Machine-learning estimates, not calculations

wurtzite AlN, Ca substituting for Al directly beside one Ag atom in place of a host Al atom
functional: ML-predicted HSE06
remark: shallow levels aren't counted
+1/0 level relative to the VBM: 0.56 eV

hexagonal La2O3 (P-3m1), cadmium atom occupying a lanthanum site next to silicon at a lanthanum site
functional: surrogate HSE06
remark: shallow levels aren't counted
transition level above valence band (-2/-4): 4.99 eV

zinc-blende AlAs, Sc_Al-Ta_Al pair
functional: ML-HSE06
remark: shallow levels aren't counted
transition level for +1/0 relative to the VBM: 1.36 eV

tetragonal SrTiO3, C_O-Ni_i pair
functional: ML-HSE06
remark: shallow levels aren't counted
transition level above valence band (+1/0): 2.66 eV